Output of a DFT surrogate (not simulated directly)

formula, space group, theory, surface formation energy [J/m2]
Ca₂Mg₃Ga₂(203̄) surface, C2/m, ML-DFT (r2SCAN), 0.77
MnNiGa(112̄1) surface, P6₃/mmc, ML-DFT (r2SCAN), 1.62
PrCu₂Ga₃(101̄0) surface, P6/mmm, ML-DFT (r2SCAN), 1.07
Fe₁₅Ni₁₆Ag(311) surface, Fm3̄m, ML-DFT (r2SCAN), 2.37
GaCoP(100) surface, Pnma, ML-DFT (r2SCAN), 1.13
MgSe(111) surface, Fm3̄m, ML-DFT (r2SCAN), 0.72
Ti₄Co₂GeTeS₂(103) surface, P4mm, ML-r2SCAN+rVV10, 1.34
CuGeAsTe(010) surface, Pmn2₁, ML-r2SCAN+rVV10, 0.45
La₃RhSe₂(001) surface, I4/mmm, ML-r2SCAN+rVV10, 0.58
KYSeS(112̄0) surface, R3m, ML-r2SCAN+rVV10, 0.76
LaYPd₄Sn₂(011̄2) surface, R3̄m, ML-DFT (r2SCAN), 1.09
Sc₂Zn₇Ga₃₂Pt₇(213̄2) surface, P6̄m2, ML-DFT (r2SCAN), 0.91